LaGe–AlN(0001) interface; ML-r2SCAN with HSE06 band edges (remark: this method failed a lab check); electron barrier: 1.91 eV
Tl2CuHgBr6 in C2/m; ML-r2SCAN+rVV10; hole mass: 2.22 m_e